Output of a DFT surrogate

At the ML-HSE06 with spin–orbit coupling level, an In<sub>0.5</sub>Ga<sub>0.5</sub>As<sub>0.9375</sub>P<sub>0.0625</sub>/InAs<sub>0.875</sub>Sb<sub>0.125</sub> heterostructure, (001) orientation, at the in-plane lattice constant of InP (remark: this method failed a lab check) shows a valence-band offset (In<sub>0.5</sub>Ga<sub>0.5</sub>As<sub>0.9375</sub>P<sub>0.0625</sub> minus InAs<sub>0.875</sub>Sb<sub>0.125</sub>) of -0.34 eV.
According to ML-DFT-r2SCAN, amorphous Hf46Ta29Si22La3 oxide (remark: a learned potential made the glass) has a static dielectric constant of 14.0.
According to ML-r2SCAN+rVV10, CdGa<sub>4</sub>Sb<sub>4</sub>S [I-4] has a bulk modulus K of 55 GPa.
According to ML-DFT-r2SCAN, Na3CdSbO5 [P-1] has an ion-clamped dielectric constant (r²SCAN) of 3.35.
At the ML-DFT-r2SCAN level, a dilute Ge dopant in Cu [Fm-3m] shows a solution energy relative to the elemental solute of 0.05 eV.
According to ML-r2SCAN+rVV10, Tl (0001)/Si-terminated 312 MAX-structured Ti<sub>3</sub>SiC<sub>2</sub> (0001) (remark: this method failed a lab check) has an interfacial cleavage energy of 1.34 J/m².
According to ML-r2SCAN with HSE06 band edges, Mg on Cu's site in CuGaS2 [I-42d] (remark: further charges may be stable) has a charge-state transition level (1+/0) referenced to the VBM of 2.13 eV.
According to ML-r2SCAN+U and HSE06, KBa<sub>6</sub>Na<sub>2</sub>Np<sub>3</sub>O<sub>18</sub> [P1] has an ε(0) of 14.6.
According to ML-DFT-r2SCAN, La<sub>2</sub>ZrO<sub>5</sub> [R-3m] has an ε(0) of 30.7.
At the ML-HSE06 with spin–orbit coupling level, In0.1875Al0.5625Ga0.25As0.9375Sb0.0625/Si on Si0.875Ge0.125(001) (remark: this method failed a lab check) shows a valence-band offset (In<sub>0.1875</sub>Al<sub>0.5625</sub>Ga<sub>0.25</sub>As<sub>0.9375</sub>Sb<sub>0.0625</sub> minus Si) of 0.39 eV.
At the ML-DFT-r2SCAN level, Sc<sub>4</sub>Ir<sub>2</sub>PdZn [R-3m] shows a plasma frequency ω<sub>p</sub> of 4.64 eV.
At the ML-DFT-r2SCAN level, a (110)-oriented LaSn<sub>2</sub> surface [Cmmm] shows a work function of 3.78 eV.
According to ML-DFT-r2SCAN, CoTaSc glass (atomic ratio Co:Ta:Sc = 60:22:18) (remark: a learned potential made the glass) has an energy of formation ΔE<sub>f</sub> of -0.01 eV atom⁻¹.
According to ML-r2SCAN+rVV10, KNa<sub>5</sub>Ba<sub>3</sub>O<sub>6</sub> [P1] has a ΔH<sub>f</sub> of -1.93 eV atom⁻¹.
At the ML-DFT-r2SCAN level, Sr<sub>2</sub>PuNbO<sub>6</sub> [C2/m] (temperature: 300) shows a lattice contribution to the thermal conductivity at 300 K (directional average, single isotope per element, r2SCAN + BTE) of 2.80 W/(m·K).
At the ML-DFT-r2SCAN level, Nb3Rh2Cu [P4/mmm] shows a plasma frequency ω<sub>p</sub> of 6.13 eV.
According to an ML model of a dielectric-dependent hybrid with spin–orbit coupling, a β-Al<sub>1.25</sub>In<sub>0.25</sub>Ga<sub>0.5</sub>O<sub>3</sub>/β-AlIn<sub>0.25</sub>Ga<sub>0.75</sub>O<sub>3</sub> heterostructure, (010) orientation, at the in-plane lattice constant of β-Ga<sub>2</sub>O<sub>3</sub> (remark: this method failed a lab check) has a valence-band offset (β-Al<sub>1.25</sub>In<sub>0.25</sub>Ga<sub>0.5</sub>O<sub>3</sub> minus β-AlIn<sub>0.25</sub>Ga<sub>0.75</sub>O<sub>3</sub>) of -0.06 eV.
At the ML-DFT-HSE06 level, O vacancy in Ca2V2O7 [P21/c] (remark: further charges may be stable) shows a charge-state transition level (1+/0) referenced to the VBM of 4.26 eV.
According to ML-DFT-r2SCAN, Lu(OH)<sub>3</sub> [R-3] (temperature: 300) has a lattice contribution to the thermal conductivity at 300 K (directional average, single isotope per element, r2SCAN + BTE) of 5.5 W/(m·K).
According to ML-r2SCAN+U and HSE06, CeGeBeO<sub>5</sub> [P3<sub>1</sub>] has an ε(0) of 15.9.
According to ML-DFT-r2SCAN, a (110)-oriented HfAl<sub>2</sub>Si surface [I4/mmm] has a work function of 4.07 eV.
According to ML-DFT-r2SCAN, a (11-20)-oriented TiV<sub>3</sub>Mo<sub>8</sub>N<sub>8</sub> surface [P-6m2] has a surface formation energy of 2.86 J/m².
According to ML-HSE06+D3, AgMgAlS<sub>3</sub> [C222<sub>1</sub>] has an estimated bandgap of 3.42 eV.
According to ML-DFT-r2SCAN, CsSc2SbO6 [R-3] has an ion-clamped dielectric constant (r²SCAN) of 3.12.
At the ML-r2SCAN+rVV10 level, K3LaBi2Se6 [C2/m] (remark: without LO-TO splitting) shows a maximum zone-center phonon frequency (no LO-TO splitting) of 176 1/cm.
According to ML-DFT-r2SCAN, NbIr on SiGe(110) has an interface energy E<sub>int</sub> of 0.43 J/m².
According to ML-DFT-r2SCAN, Au<sub>14</sub>FeGa [P-1] has a ΔH<sub>f</sub> of 0.02 eV atom⁻¹.
According to ML-DFT-r2SCAN, Ru<sub>11</sub>Ca [P6/mmm] has a ΔH<sub>f</sub> of 0.11 eV atom⁻¹.
According to ML-r2SCAN with HSE06's shift, amorphous SbTeSe (atomic ratio Sb:Te:Se = 29:35:36) (remark: a learned potential made the glass; this method failed a lab check) has an estimated optical band gap (Tauc) of 0.80 eV.
At the ML-DFT-r2SCAN level, a dilute Mg dopant in hexagonal close-packed Os shows a solution energy relative to the elemental solute of 1.45 eV.
At the ML-r2SCAN+rVV10 level, BiAsTeSe2 [R3m] (at 300 K) shows a k<sub>L</sub> (no isotope scattering) of 1.40 W/(m·K).
At the ML-HSE06 with spin–orbit coupling level, In0.5Ga0.5As/In0.9375Al0.0625P on ZnTe(001) (remark: this method failed a lab check) shows a valence-band offset (In<sub>0.5</sub>Ga<sub>0.5</sub>As minus In<sub>0.9375</sub>Al<sub>0.0625</sub>P) of 0.41 eV.